Surrogate-model predictions

rutile TiO2, first-neighbour pair formed by substitutional Zr on the Ti site and an empty O lattice site by estimated HSE06 (remark: shallow levels aren't counted) -> +1/0 level relative to the VBM 3.19 eV